Machine-learning estimates for known or invented materials (not simulated directly)

| formula | space group | method | result |
|---|---|---|---|
| orthorhombic hydrogen chloride | - | ML-r²SCAN and r²SCAN+rVV10 | low-frequency dielectric constant 4.6 |
| orthorhombic La2C2O | Imm2 | ML-r2SCAN | plasma energy ħω_p 2.6 eV |